Machine-learning estimates, not calculations

crystal; theory; remark; interfacial work of separation [J/m^2]
I4/mcm Ta₂B(101) grown on I4/mcm CuAl₂(101); ML-predicted r2SCAN+rVV10; -; 4.66
Pnma CoB(001) grown on R3̄m CdCl₂(0001); ML-predicted r2SCAN+rVV10; this method failed a lab check: work of separation; 0.39
F4̄3m ZnS(110) grown on Ia3̄ Pr₂O₃(110); ML-predicted r2SCAN+rVV10; -; 1.37
R-3c Zr3O(10-11) on P-3m1 NiTe2(0001); ML-predicted r2SCAN+rVV10; -; 2.44
R3̄m PtCoO₂(112̄0) grown on I4₁/amd Sn(100); ML-predicted r2SCAN+rVV10; -; 2.04
P6₃/mcm Mn₅Ge₃(101̄0) grown on I4̄2d SiO₂(001); ML-predicted r2SCAN+rVV10; this method failed a lab check: work of separation; 1.59
Fm3̄m TaC(100) grown on Fm3̄m Pb(100); ML-predicted r2SCAN+rVV10; -; 1.03
I4₁md TaP(103) grown on P6/mmm HfB₂(101̄1); ML-predicted r2SCAN+rVV10; -; 2.83
Ce(001) on a PtCoO₂(112̄0) substrate; ML-predicted r2SCAN+rVV10; this method has passed no lab check, and failed one on pairs that react; 4.6
CuZn(110) on MgF2(100) (rutile structure); ML-predicted r2SCAN+rVV10; this method failed a lab check: a work of adhesion's change between two substrates; 0.28
CuAu(101) on a NaTaO₃(001) substrate; ML-predicted r2SCAN+rVV10; this method failed a lab check: a work of adhesion's change between two substrates; 0.7
P6₃/mmc Ti(0001) grown on P6₃/mcm Hf₅Si₃(0001); ML-predicted r2SCAN+rVV10; -; 4.24